Neither calculated nor measured, every value below is a machine-learned model's estimate of what the named method would find. Some random noise has been added.

Here the relaxed work of separation for a layer of Ir(001) on a substrate of TiN(001) (rock salt structure) with B impurities at 8.7e14 cm⁻² sandwiched between them (remark: not checked against measurements) is given by ML-r2SCAN as about 1.80 J/m².
With ML-r2SCAN, the work of separation after relaxation for Pt(111) deposited over Cl at 2.9 atoms per nm² on rutile-type RuO2(100) (remark: not checked against measurements) is 0.6 J/m².
Using ML-r2SCAN, we find that the relaxed film-substrate work of separation for Co(0001) bonded to Al-ended 211 MAX-type V2AlC(0001) with F at an areal density of 8.0 nm^-2 in between (remark: not checked against measurements) is 1.5 J/m2.
The interfacial work of separation (both surfaces relaxed, impurity retained by the one that binds it more strongly) that ML-r2SCAN assigns to the Pb(111)/Nb-ended NbB2(0001) (aluminium diboride structure) stack with C at an areal density of 2.7 nm^-2 between the layers (remark: not checked against measurements) is 1.8 J/m2.
Turning to In(101)/TiSi-ended Ti5Si3(10-11) (Mn5Si3 structure) with an amount of Cl equivalent to 1.33 ML between film and substrate (remark: this method has passed no lab check, and failed one on pairs that react), the ML-r2SCAN+rVV10 relaxed interfacial work of separation amounts to 0.6 J/m2.
Going by ML-r2SCAN, the relaxed work of separation (cost per unit area of detaching the film, with the impurity on the more favourable face) for Zn(0001) bonded to orthorhombic perovskite-type LaScO3(100) with an amount of B equivalent to 0.41 ML in between (remark: not checked against measurements) should be 1.0 J/m2.
For reference, the ML-r2SCAN impurity-modified work of separation for the interface between Ag(111) and IrO2(100) (rutile structure) containing S at a dose of 8.5e14 cm^-2 (remark: not checked against measurements) is 0.5 J/m2.
Estimated interfacial work of separation (both surfaces relaxed, impurity retained by the one that binds it more strongly) for an overlayer of In(101) on Sr-ended cubic perovskite-type SrVO3(001) with an amount of Mn equivalent to 0.38 ML at the buried interface (remark: this method has passed no lab check, and failed one on pairs that react) (ML-r2SCAN+rVV10): 1.0 J/m2.
According to ML-r2SCAN+rVV10, the work of adhesion (energy per area to part the interface into relaxed surfaces, leaving the impurity where the energy is lower) for Ag(111) on spinel-type MgAl2O4(001) with 7.7e14 atoms/cm² of Si between them (remark: this method failed a lab check: a work of adhesion's change between two substrates) equals about 0.43 J/m2.
Evaluating the relaxed interfacial work of separation for NiAl(110) on TiO2-ended SrTiO3(001) (cubic perovskite structure) with C at 0.31 monolayer coverage between them (remark: this method failed a lab check: a work of adhesion's change between two substrates) with ML-r2SCAN+rVV10 gives 1.4 J/m2.
